Properties predicted by machine learning for known or invented materials.

Ba<sub>4</sub>ZrSi<sub>3</sub>O<sub>12</sub> in I4mm
functional: ML-HSE06 hybrid DFT
reflectance below the gap: 0.080

Sr<sub>2</sub>AgAlO<sub>3</sub>S in P4/nmm
functional: ML-r2SCAN+rVV10
net moment: 0.000 μB/atom

HgS2O6Cl2 in P21/c
functional: ML-r2SCAN+rVV10
vibrational free energy (600 K): -71 meV/atom

KMo<sub>3</sub>O<sub>8</sub> in Amm2
functional: ML-r2SCAN meta-GGA
net moment: 0.000 μB/atom